Machine-learning estimates, not calculations

Cs2TeCl6(110)/Sr3GeO(100) by ML-estimated r²SCAN+rVV10 -> work of separation W_sep 1.43 J/m2
AlPO4(0001)/Na2Se(111) by ML-estimated r²SCAN+rVV10 -> work of separation W_sep 1.37 J/m2
TiSi2(001) (Cmcm)/MgF2(110) by ML-estimated r²SCAN+rVV10 (remark: this method failed a lab check: work of separation) -> work of separation W_sep 0.47 J/m2
Al(110)/IrO2(110) by ML-estimated r²SCAN+rVV10 -> work of separation W_sep 3.64 J/m2
Co(0001) on N-ended Ta2N(11−21) (ε-Fe2N structure) by ML-estimated r²SCAN+rVV10 (remark: this method has passed no lab check, and failed one on pairs that react) -> work of separation W_sep 3.13 J/m2
PdCoO2(01-12)/MoC(10-10) by ML-estimated r²SCAN+rVV10 -> work of separation W_sep 2.83 J/m2
Pm-3m HfRu(111) on P-3m1 La2O2Se(01-11) by ML-estimated r²SCAN+rVV10 (remark: this method failed a lab check: work of separation) -> work of separation W_sep 1.82 J/m2
P63/mmc Ru(10-11) on R-3m RbTbSe2(10-14) by ML-estimated r²SCAN+rVV10 (remark: this method failed a lab check: work of separation) -> work of separation W_sep 1.58 J/m2
NdHg(110)/Gd2BiO2(001) by ML-estimated r²SCAN+rVV10 -> work of separation W_sep 2.24 J/m2
Ti5Te4(110)/BaNb7O9(001) by ML-estimated r²SCAN+rVV10 -> work of separation W_sep 0.54 J/m2
NbPd3(001)/Tc(0001) by ML-estimated r²SCAN+rVV10 -> work of separation W_sep 5.1 J/m2
Cmcm Pd3Te2(010) on P-3m1 Ac2O3(01-11) by ML-estimated r²SCAN+rVV10 (remark: this method failed a lab check: work of separation) -> work of separation W_sep 1.3 J/m2
P63/mmc Ti(10-10) on P63/mmc InGaO3(0001) by ML-estimated r²SCAN+rVV10 (remark: this method failed a lab check: work of separation) -> work of separation W_sep 5 J/m2
Co2MnSi(110)/orthorhombic BaTiO3(100) by ML-estimated r²SCAN+rVV10 (remark: this method failed a lab check: work of separation) -> work of separation W_sep 1.42 J/m2
BaPd(010)/TaON(100) by ML-estimated r²SCAN+rVV10 (remark: this method failed a lab check: work of separation) -> work of separation W_sep 1.26 J/m2
Cmcm ZrTe5(010) on Fm-3m Co2MnSi(111) by ML-estimated r²SCAN+rVV10 -> work of separation W_sep 1.84 J/m2